Values estimated by a neural network for possibly hypothetical materials (not simulated directly)

Calculations on ZrHf2AuN (space group P4/mmm) with ML-r²SCAN yield a reflectivity (450 nm) of 52.9 %.
Calculations on ZnCuRhP2 (space group I-4m2) with ML-r²SCAN yield an ε2 at 0.75 eV excluding the intraband (Drude) term of 37.3.
With ML-r²SCAN, we obtain for MgIr3ZnB3 (space group Pmmm) an E_coh (SOC) of 5.51 eV per atom.
With ML-r²SCAN, we obtain for LaMg2H7 (space group P41212) a hole eff. mass (ab plane) of 1.47 m_e.
With ML-r2SCAN+rVV10 and HSE06, we obtain for PbSn2Cl6 (space group Cmcm) a highest infrared intensity among the vibrational modes of 668 km/mol.
With ML-r2SCAN+U, we obtain for Ca3TiCrWF13 (space group P21/c) a separation of the two highest valence bands in the VBM spin channel of 0.003 eV.
Calculations on ZrNiIrAl (space group F-43m) with ML-r²SCAN yield a speed of longitudinal sound waves of 5.21 km/s.
With ML-r2SCAN shifted to the HSE06 gap, we obtain for Os2Al2Si (space group I4mm) an optical constant n at 589 nm of 4.44.